{"formula": "Ca4PdPt", "sg": "C2/c", "xc": "ML-r2SCAN", "plasma frequency ωp [eV]": 2.8}
{"formula": "AgAu12Zn3", "sg": "P4/mmm, No. 123", "xc": "ML-r2SCAN", "plasma frequency ωp [eV]": 7.3}
{"formula": "HfZn2Sn", "sg": "P4/mmm, No. 123", "xc": "ML-r2SCAN", "plasma frequency ωp [eV]": 5.9}
{"formula": "SrPd2Al", "sg": "R-3m, No. 166", "xc": "ML-r2SCAN", "plasma frequency ωp [eV]": 5.6}
{"formula": "LaIrPtGa5", "sg": "Imm2", "xc": "ML-r2SCAN", "plasma frequency ωp [eV]": 4.6}
{"formula": "YHf3Th4N8", "sg": "R-3m, No. 166", "xc": "ML-r2SCAN", "plasma frequency ωp [eV]": 5.8}
{"formula": "TiNb2MoC4", "sg": "P-6m2, No. 187", "xc": "ML-r2SCAN", "plasma frequency ωp [eV]": 3.7}
{"formula": "Li5Ce5B48", "sg": "Pmmm", "xc": "ML-r2SCAN", "plasma frequency ωp [eV]": 1.9}